Machine-learning estimates, not calculations

Within surrogate HSE06, C occupying one Al site and the Be_Al substitutional defect on neighbouring sites in α-Al2O3 (remark: shallow levels aren't counted) is found to have a transition level below conduction band (+3/+2) of 8.07 eV.
Within ML-HSE06, the Ge_B-Si_N complex in BN (space group F-43m) is found to have a Fermi-level-dependent binding energy at mid-gap of 1.26 eV.
Within estimated HSE06, a complex of Ge at a Ga site and substitutional Sr on the Ga sublattice in beta-Ga2O3 (space group C2/m) is found to have a binding energy (positive if they attract) (Ge_Ga(+1) + Sr_Ga(0) → Ge_Ga–Sr_Ga(+1)) of 0.23 eV.
Within estimated HSE06, a nearest-neighbor pair of antimony substituting for aluminum and an arsenic atom occupying an aluminum site in rhombohedral LaAlO3 is found to have a binding energy (positive if they attract) (Fermi level at the conduction band's bottom) of 0.35 eV.
Within ML-estimated HSE06, one Fe atom in place of a host Zn atom in the first coordination shell of N at a site normally held by O in wurtzite ZnO (remark: shallow levels aren't counted) is found to have a ε(+3/+1) above the valence band maximum of 0.04 eV.
Within estimated HSE06, Be occupying one In site next to substitutional W on the In site in zinc-blende InP is found to have a charge-conserving binding energy for Be_In(-1) + W_In(+1) → Be_In–W_In(0) of 0.29 eV.
Within estimated HSE06, a complex of a vacancy on the O sublattice and substitutional Cd on the Sn site at nearest-neighbour separation in alpha-SnO (space group P4/nmm) is found to have a binding energy with the Fermi level at the conduction band's bottom of 0.57 eV.
Within ML-predicted r2SCAN, diffusing F interstitials in charge state +1 in GaN (space group P63mc) (wurtzite) is found to have a hopping barrier for long-range diffusion of 1.63 eV.
Within estimated HSE06, the Al_Hf-K_i complex in Hf0.5Zr0.5O2 in hafnia's polar orthorhombic form, with Hf and Zr in alternate (001) planes (remark: shallow levels aren't counted) is found to have a 0/-2 level below the conduction band minimum of 0 eV.
As on N's site next to C on N's site in w-AlN was studied in surrogate HSE06 (remark: shallow levels aren't counted), where its ε(+3/+2) above the valence band maximum equals 0.58 eV.
The Ca vacancy and one K atom in an interstitial position on neighbouring sites in CaF2 (space group Fm-3m) was studied in ML-predicted HSE06, where its binding energy of the +2 complex equals 0.84 eV.
Interstitial P atoms, q = +1 in Cu2O (cuprite) was studied in ML-estimated r2SCAN, where its energy barrier for diffusion (excluding formation) equals 0.84 eV.